Neural-network predictions for real and hypothetical materials:

According to ML-r²SCAN+rVV10, SnF4 (001) (I4/mmm) with a RbLuO2 (0001) (R-3m) overlayer (remark: this method failed a lab check) has a work of separation of 0.68 J/m².